Estimated by a model fitted to DFT

compound; theory; remark; separation work [J m-2]
C2/m TaSb2(20-1) on Pnma SrH2(100); surrogate r2SCAN+rVV10; this method failed a lab check: work of separation; 1.33
Na(100) on Ti₂AlN(0001); surrogate r2SCAN+rVV10; -; 1.44
HfN(100) on Ta₃B₂(100); surrogate r2SCAN+rVV10; -; 4.09
I4/m Zr5Te4(110) on Fm-3m Co2FeAl(100); surrogate r2SCAN+rVV10; -; 2.14
TaTe₂(20-1) on TiRe(111); surrogate r2SCAN+rVV10; -; 2.1
TaN(10-10) (P-62m) on Sc₂C(0001); surrogate r2SCAN+rVV10; -; 4
Pd₂B(101) on NdB₆(111); surrogate r2SCAN+rVV10; -; 2.17
HfB₂(11-20) on SiO₂(110) (I-42d); surrogate r2SCAN+rVV10; this method failed a lab check: work of separation; 2.51